ML estimates (not first-principles results):

| formula | space group | system | method | remark | result |
|---|---|---|---|---|---|
| junction between InP and ZnSe grown on InP(001) | - | - | ML-HSE06 with spin–orbit coupling | this method failed a lab check | E_c(second layer) - E_c(first layer) 0.30 eV |
| triclinic Ba2SeS6 | P-1 | - | ML-r2SCAN+rVV10 | - | estimated E_gap 1.33 eV |
| tetragonal Si2GeSe4S2 | I-42d | Vac_Se, optimal growth conditions for forming the defect | ML-r2SCAN+rVV10 with HSE06 band edges | further charges may be stable | formation energy ΔE_f with the Fermi level at the center of the bandgap 1.37 eV |
| a-Ge-In-S (33 at.% In and 30 at.% S, balance Ge) | - | - | ML-r2SCAN+rVV10 | a learned potential made the glass | energy of formation ΔE_f -0.22 eV per atom |
| SrZr0.25Ge0.75O3/Sr0.5Pb0.5TiO3 on KTa0.5Sb0.5O3(001) | - | - | an ML model of a dielectric-dependent hybrid with spin–orbit coupling | this method failed a lab check | E_v(first layer) - E_v(second layer) -0.96 eV |
| monoclinic La4SbAs2Se | P2/m | - | ML-r2SCAN+rVV10 | - | plasma energy 3.29 eV |
| single-layer WSe2/BaO interface | - | - | ML-r2SCAN with hybrid band edges | a learned potential made the glass; this method failed a lab check | E_c(insulator) - E_c(semiconductor) 2.11 eV |
| tetragonal Co2B (110) on a tetragonal ZnGa2S4 (100) substrate | - | - | ML-r2SCAN+rVV10 with HSE06 band edges | this method failed a lab check | n-type barrier height 1.86 eV |
| NiAl (110) bonded to LiGaO2 (010) | - | - | ML-r2SCAN+rVV10 with HSE06 band edges | - | n-type barrier height 1.28 eV |
| Na2CN2 | I4/mmm | - | ML-r²SCAN | - | average lattice thermal conductivity κ_L at room temperature without isotope scattering (Boltzmann transport equation, r2SCAN) 6.7 W/(m·K) |
| Chevrel phase CaMo6Se8 | - | neutral Vac_Mo, in the molybdenum-rich limit | ML-r²SCAN | - | formation energy 2.23 eV |
| triclinic Sr5V3O13 | P-1 | - | ML-r2SCAN+rVV10 | - | effective mass of holes 14.3 m₀ |
| cubic Cs2NaYF6 | Fm-3m | - | ML-r²SCAN | - | effective mass of holes 9.1 m₀ |
| trigonal Zr3Si2C2 | P-3m1 | zirconium vacancy diffusion, path: the easiest | ML-r2SCAN on a learned potential's paths | - | diffusion barrier 2.76 eV |
| trigonal RbCaLaH6 | P-31c | - | ML-r2SCAN+rVV10 | - | estimated E_gap 3.21 eV |
| triclinic P5N5Br10 | P-1 | N_i, optimal growth conditions for forming the defect | ML-r2SCAN+rVV10 with HSE06 band edges | further charges may be stable | formation energy ΔE_f with the Fermi level at the center of the bandgap 3.13 eV |